According to ML-r²SCAN, tetragonal V-Mn-Ru compound V$_{5}$MnRu$_{4}$ (P4/mmm) has a G-modulus of 102 GPa.

According to ML-r²SCAN, crystalline Hf$_{3}$TaN$_{4}$ on an amorphous HfSiO$_{4}$ substrate (remark: a learned potential made the glass; this method failed a lab check) has an EWF of 4.9 eV.

At the ML-r²SCAN+rVV10 level, orthorhombic indium yttrium telluride InYTe(101) (Pnma) shows a surface energy of 0.7 J m-2.

At the ML-r²SCAN level, tetragonal V-W compound VW$_{4}$(100) (I4/m) shows a surface energy of 3.7 J m-2.

At the ML-r²SCAN level, rhombohedral Li-Zn-Pd-Rh compound LiZn$_{14}$Pd$_{6}$Rh$_{3}$ (R$\bar{3}$m) shows a bulk resistivity at room temperature of 13 μΩ-cm.

At the ML-r²SCAN and r²SCAN+rVV10 level, MgCl2 (R-3m) shows an ε$_{∞}$ of 2.8.

According to ML-r²SCAN, monoclinic ZnKBP$_{2}$O$_{8}$ (C2/c) has a B$_{0}$ of 41 GPa.

According to an ML model of a learned potential, a-Y–As–S (23 at.% Y, 30 at.% As and 47 at.% S) has a mass density ρ$_{m}$ of 4.1 g cm⁻³.